# Learned estimates of DFT results for real and hypothetical materials (not calculations)

Compound & Space group & Method & Enthalpy of formation [eV/atom] \\
\hline
Ta3S4 & P63/m & ML-r²SCAN+rVV10 & -1.2 \\
LiAlTi2O6 & Pnma & ML-r²SCAN & -3.2 \\
Fr8Mg3Be9Te4S12 & Pc & ML-r²SCAN+rVV10 & -1.3 \\
BaIrAl11 & C2/m & ML-r²SCAN & -0.3 \\
Ta3PdMg & I4mm & ML-r²SCAN & -0.2 \\
K5Li3Zr2Pa5Te15 & Cmcm & ML-HSE06+D3 & -1.2 \\
Ta6W5Bi2 & I4/mmm & ML-r²SCAN & 0.0 \\
Cs3BiF6 & C2/c & ML-r²SCAN+U & -2.9 \\
PdIrSi & F-43m & ML-r²SCAN & -0.6 \\
Ca2Ag5Au4 & Fmmm & ML-r²SCAN & -0.3 \\
Li3BaTa4O12 & Im-3 & ML-r²SCAN & -3.0 \\
CoInO(AsO4) & C2/c & ML-r²SCAN+U+rVV10 & -1.6 \\
Sc4Zn2InNi7Pt4 & Ibam & ML-r²SCAN & -0.6 \\
ReCo3 & P63/mmc & ML-r²SCAN & 0.1 \\
LaTb2S4 & Cmcm & ML-r²SCAN+rVV10 & -2.5 \\
ZnAs2Br2 & R-3m & ML-r²SCAN+rVV10 & -0.6 \\
NbMo3O6Se2 & P3m1 & ML-r²SCAN+rVV10 & -1.9 \\
VAu6Al3 & P21/m & ML-r²SCAN & -0.3 \\
Yb12V6Pt5Rh10 & P1 & ML-r²SCAN & -0.7 \\
AgMo & Imma & ML-r²SCAN & 0.2 \\
Pr2Al9Co5Rh7 & Pc & ML-r²SCAN & -0.7 \\
Ca2NiMo3 & Pmm2 & ML-r²SCAN & 0.2 \\
Al3C4 & P63/mmc & ML-r²SCAN & 0.1 \\
Th2C & Pmmn & ML-r²SCAN & -0.3 \\